Task: estimate the ML-r2SCAN+rVV10 result for glassy ZnBaSiHfOxNy (Zn:Ba:Si:Hf = 51:19:16:14, O:N = 71:29) (remark: a learned potential made the glass).
Answer: per-atom formation energy -2.06 eV/atom

Task: estimate the ML-r2SCAN+rVV10 result for glassy SiZrOxNy (Si:Zr = 52:48, O:N = 50:50) (remark: a learned potential made the glass).
Answer: per-atom formation energy -2.27 eV/atom

Q: What does ML-r2SCAN+rVV10 give for glassy As4Ge15Sb9Se72 (remark: a learned potential made the glass)?
A: The per-atom formation energy is -0.12 eV/atom.

Task: estimate the ML-r2SCAN+rVV10 result for glassy B–C–N–H (12 at.% B, 47 at.% C, 7 at.% N and 34 at.% H, 2.918 g/cm3) (remark: a learned potential made the glass).
Answer: per-atom formation energy 0.25 eV/atom